# Surrogate-model predictions for materials that may not exist (not simulated directly)

We ran ML-r2SCAN on amorphous Si-Sb-As-Ge (18 at.% Sb, 12 at.% As and 7 at.% Ge, balance Si) (remark: a learned potential made the glass) and found that its static dielectric constant is 17.
We ran ML-r2SCAN on the (110) surface of Sc3MgCd4 (Im-3m) and found that its surface energy is 1.1 J/m².
When CrZrSbO6 (P4_2nm) is calculated with ML-r²SCAN+U, the shear modulus is 104 GPa.
We ran ML-r²SCAN+rVV10 on Sn in dilute solid solution in C (P6_3/mmc) and found that its heat of solution from its element is 7.3 eV.